Properties predicted by machine learning for real and hypothetical materials (not simulated directly).

| compound | symmetry | functional | mean longitudinal optical phonon energy [meV] |
|---|---|---|---|
| Ca₂F₂O₉Ti₄ | C2/m, #12 | ML-r²SCAN | 79.9 |